K4Ga3AlS8 (Pm, no. 6) was studied in ML-r²SCAN, where its highest piezoelectric d constant for shear deformation equals 11.8 pC/N. Hf7VO16 (P1, no. 1) was studied in ML-r2SCAN+U and HSE06, where its highest piezoelectric d constant for shear deformation equals 6.6 pC/N. BeSnSb2 (I-42d, no. 122) was studied in ML-r2SCAN+rVV10 and r2SCAN, where its highest piezoelectric d constant for shear deformation equals 1.53 pC/N. Mg2ScH18W2 (C2, no. 5) was studied in ML-r²SCAN, where its highest piezoelectric d constant for shear deformation equals 10.0 pC/N. NaGaSe2 (Pna21) was studied in ML-r²SCAN, where its highest piezoelectric d constant for shear deformation equals 19.4 pC/N. Within ML-r2SCAN+rVV10 and r2SCAN, Ba5OSe4 (I4, no. 79) is found to have a highest piezoelectric d constant for shear deformation of 8.4 pC/N. Mg5Cd3Hg2Te10 (I2_12_12_1, no. 24) was studied in ML-r2SCAN+rVV10 and r2SCAN, where its highest piezoelectric d constant for shear deformation equals 6.6 pC/N. In9Ga4BiP12 (R3, no. 146) was studied in ML-r2SCAN+rVV10 and r2SCAN, where its highest piezoelectric d constant for shear deformation equals 1.92 pC/N. Within ML-r²SCAN, LaSbO4 (P6222) is found to have a highest piezoelectric d constant for shear deformation of 1.47 pC/N. Within ML-r2SCAN+rVV10 and r2SCAN, MgSnN2 (I-42d, no. 122) is found to have a highest piezoelectric d constant for shear deformation of 6.8 pC/N. Ag2ScGaSe4 (I-4, no. 82) was studied in ML-r2SCAN+rVV10 and r2SCAN, where its highest piezoelectric d constant for shear deformation equals 18.3 pC/N. YAg2GaSe3Te (P1, no. 1) was studied in ML-r2SCAN+rVV10 and r2SCAN, where its highest piezoelectric d constant for shear deformation equals 23.8 pC/N.